crystal	functional	unrelaxed work of separation W_sep [J m⁻²]
monolayer GaTe on TiS2	ML-r2SCAN+rVV10	0.24
monolayer WS2 on Ru(0001)	ML-r2SCAN+rVV10	1.48
Bi(011̄2)/Bi₂Te₃ monolayer contact	ML-r2SCAN+rVV10	0.35
TiS₂/MoSi₂N₄ monolayer contact	ML-r2SCAN+rVV10	0.29
Pb(111)/arsenene monolayer contact	ML-r2SCAN+rVV10	0.41
monolayer MoSSe (Se side down) on Pb(110)	ML-r2SCAN+rVV10	0.42
Sn(101)/PtTe₂ monolayer contact	ML-r2SCAN+rVV10	0.53
Pt₃Sn(111)/GeSe monolayer contact	ML-r2SCAN+rVV10	1.69
Ti(101̄0)/PtSe₂ monolayer contact	ML-r2SCAN+rVV10	5.46
Ir(110)/phosphorene monolayer contact	ML-r2SCAN+rVV10	5.05
Tl(0001)/MoTe₂ monolayer contact	ML-r2SCAN+rVV10	0.48
Ni(111)/HfSe₂ monolayer contact	ML-r2SCAN+rVV10	1.13
ZrC(100)/Bi₂Te₃ monolayer contact	ML-r2SCAN+rVV10	0.51
monolayer WS2 on VN(100)	ML-r2SCAN+rVV10	0.57
ZrC(100)/α-In₂Se₃ monolayer (octahedral In down) contact	ML-r2SCAN+rVV10	0.70
monolayer PtSe2 on TiN(110)	ML-r2SCAN+rVV10	1.72
Cu(111)/InSe monolayer contact	ML-r2SCAN+rVV10	0.76
Bi(0001)/GeS monolayer contact	ML-r2SCAN+rVV10	0.36
Nb(100)/GaSe monolayer contact	ML-r2SCAN+rVV10	5.10
Rh(111)/WSSe monolayer (S side down) contact	ML-r2SCAN+rVV10	1.43
PdTe₂/α-In₂Se₃ monolayer (tetrahedral In down) contact	ML-r2SCAN+rVV10	0.28
monolayer MoSi2N4 on AuIn2(111)	ML-r2SCAN+rVV10	0.29
NbC(100)/ZrS₃ monolayer contact	ML-r2SCAN+rVV10	0.73
monolayer Bi2Te3 on CoSi2(111)	ML-r2SCAN+rVV10	0.63
Al(100)/ZrS₃ monolayer contact	ML-r2SCAN+rVV10	0.70
monolayer PtSe2 on Nb2CS2	ML-r2SCAN+rVV10	0.31
NbC(100)/WSi₂N₄ monolayer contact	ML-r2SCAN+rVV10	0.43
Mo(110)/SnS₂ monolayer contact	ML-r2SCAN+rVV10	7.72
monolayer Bi2Se3 on ZrC(100)	ML-r2SCAN+rVV10	0.57
monolayer GaSe on TiTe2	ML-r2SCAN+rVV10	0.25
Mg(101̄0)/HfS₂ monolayer contact	ML-r2SCAN+rVV10	0.83
monolayer GaTe on Sb(01-12)	ML-r2SCAN+rVV10	0.29